F4PbPd (001) (space group I4/mcm), from the bulk band edges by ML-r2SCAN -> ionisation energy 6.29 eV
CsNa2NpO5 (space group Immm), (101) surface, from the bulk band edges by ML-r2SCAN -> ionisation energy 4.25 eV
Ba3MgGeN4 (space group Pnna), (011) surface, from the bulk band edges by ML-HSE06 -> ionisation energy 2.47 eV
Zn3SnO5 (space group Pbcm), (211) surface, from the bulk band edges by ML-r2SCAN -> ionisation energy 6.36 eV
Ba3Ca3F20Pb2 (001) (space group Cm), from the bulk band edges by ML-r2SCAN -> ionisation energy 8.37 eV
O18Ru2Sc2W5 (100) (space group P42/mnm), from the bulk band edges by ML-HSE06 -> ionisation energy 6.22 eV
AsMgNSr2 (10-1) (space group P21/m), from the bulk band edges by ML-HSE06 -> ionisation energy 3.14 eV
O12PdS3Ti2Zn9 (0001) (space group R-3c), from the bulk band edges by ML-HSE06 -> ionisation energy 7.01 eV
F6PuTl2 (301) (space group P42/mnm), from the bulk band edges by ML-HSE06 -> ionisation energy 7.16 eV
O4TaTl3 (11-20) (space group P63), from the bulk band edges by ML-r2SCAN -> ionisation energy 5.50 eV
potassium selenide (110) (space group Fm-3m), from the bulk band edges by ML-r²SCAN+rVV10 -> ionisation energy 4.18 eV
scandium fluoride (110) (space group P4/mbm), from the bulk band edges by ML-HSE06 -> ionisation energy 12.06 eV
B6CaO18SnSr6 (01-12) (space group R-3), from the bulk band edges by ML-r2SCAN -> ionisation energy 6.19 eV
tricalcium phosphate (10-2) (space group P21/c), from the bulk band edges by ML-HSE06 -> ionisation energy 6.95 eV
O3SrV (110) (space group Cmcm), from the bulk band edges by ML-r²SCAN+U -> ionisation energy 3.68 eV
Sr3Y2P4 (space group Pnma), (101) surface, from the bulk band edges by ML-HSE06 -> ionisation energy 3.19 eV
Cl8CuFe3 (041) (space group Cccm), from the bulk band edges by ML-HSE06 -> ionisation energy 7.21 eV
CuLuSe2 (01-15) (space group R-3m), from the bulk band edges by ML-r2SCAN -> ionisation energy 5.14 eV
manganese molybdate (021) (space group Cmcm), from the bulk band edges by ML-HSE06 -> ionisation energy 7.59 eV
Al2Ge2S7 (space group Pmn21), (014) surface, from the bulk band edges by ML-r²SCAN+rVV10 -> ionisation energy 6.75 eV
Ca2HfS4 (010) (space group Cmmm), from the bulk band edges by ML-HSE06 -> ionisation energy 6.42 eV
Ga2Ge2N4O7Si2Zr (30-1) (space group Cm), from the bulk band edges by ML-HSE06 -> ionisation energy 7.79 eV
Cs2TiF6 (space group P-3m1), (0001) surface, from the bulk band edges by ML-r2SCAN -> ionisation energy 8.27 eV
Mg2O5W (100) (space group C2/c), from the bulk band edges by ML-r2SCAN -> ionisation energy 6.61 eV
Ag2CrS6Ti2 (31-1) (space group C2/m), from the bulk band edges by ML-r²SCAN+rVV10 -> ionisation energy 5.51 eV
BGa6N3O6 (111) (space group Cmcm), from the bulk band edges by ML-HSE06 -> ionisation energy 7.25 eV
BaO6Ra2W (310) (space group Fm-3m), from the bulk band edges by ML-HSE06 -> ionisation energy 5.18 eV
C5H5BF4KNO (011) (space group Pbcm), from the bulk band edges by ML-r²SCAN+rVV10 -> ionisation energy 6.31 eV
Ba4F2N4W (131) (space group Cmc21), from the bulk band edges by ML-r²SCAN+rVV10 -> ionisation energy 2.34 eV
Sc4Ti2Sb2Se3O21 (space group P1), (11-2) surface, from the bulk band edges by ML-r²SCAN+rVV10 -> ionisation energy 7.12 eV
AcAlMnO5 (100) (space group Pbam), from the bulk band edges by ML-HSE06 -> ionisation energy 6.37 eV
BiF4K (110) (space group I41/amd), from the bulk band edges by ML-r2SCAN -> ionisation energy 7.18 eV